Within ML-r2SCAN, Ti3VB8 in Fmmm is found to have a μ_0M_s of 0.015 T.
Within ML-r2SCAN, the (0 1 1) CaZn2(BO3)2 surface in #19 is found to have an occupied surface-state energy relative to the VBM of 0.65 eV.
Co4P3NO12 in #1 was studied in ML-r2SCAN + SOC, where its linear spin-splitting coefficient for holes equals 0.0603 eV Å.
Within ML-r2SCAN, the (10-10) surface of Rb2TiTh3O9 in P63/m is found to have a predicted forbidden gap width at the crystal surface of 3.31 eV.
Ag2BeSnO4 in #82 was studied in ML-r2SCAN+rVV10 and r2SCAN, where its longitudinal e_max equals 0.40 C/m2.
Within ML-r2SCAN, Pd2SbGa8 in #12 is found to have a lowest-energy plasmon of 14.5 eV.
Sr3Fe2Ge4O14 in #2 was studied in ML-r2SCAN+U, where its maximum magnetic moment on an individual atom equals 4.0 μ_B.
Within ML-r2SCAN, Cs5Yb2Tl11 in #38 is found to have an E of 21.1 GPa.